{"compound": "RhGeO4", "space_group": "I41md, #109", "method": "ML-r²SCAN", "plasma frequency [eV]": 0.72}